Estimates for ideal, clean interfaces

We ran surrogate r2SCAN+rVV10 on a film of HoTl(100) on WS2(0001) (remark: this method failed a lab check: work of separation) and found that its work of separation W_sep is 1.63 J m-2.
When a film of In(101) on Ba2ZrO4(110) is calculated with surrogate r2SCAN+rVV10 (remark: this method failed a lab check: work of separation), the work of separation W_sep is 0.72 J m-2.